Calculated results with some random noise added

## monoclinic hafnia, substitutional Mg on the Hf site paired with substitutional Ta on the Hf site
approximate HSE06 hybrid DFT results
association energy (isolated defects minus complex) for Mg_Hf[2−] + Ta_Hf[0] → (Mg_Hf-Ta_Hf)[2−]: 0.2 eV